Learned estimates of DFT results for possibly hypothetical materials (not calculations):

We ran ML-r2SCAN+rVV10 with HSE06 band edges on Sn (100) on CaO (110) and found that its electron barrier is 1.79 eV.